{"compound": "Na3Mg24Zn8Al3TiO40", "space_group": "P3", "method": "ML-DFT (r2SCAN)", "crystallographic density D_x [g cm⁻³]": 4.1}
{"compound": "YPt3(100) [Pm-3m]/LiO(11-20) [P63/mmc]", "method": "ML-r2SCAN+rVV10 with HSE06 band edges", "remark": "this method failed a lab check", "φ_Bp [eV]": 2.9}
{"compound": "LiZn(SO4)F", "space_group": "Pnma", "method": "ML-r2SCAN with spin–orbit coupling", "bandgap (r2SCAN, SOC included) [eV]": 5.3}
{"compound": "Ho2ReH6", "space_group": "Fm-3m", "method": "ML-DFT (r2SCAN)", "remark": "4f moments left out", "J_s [T]": 0.03}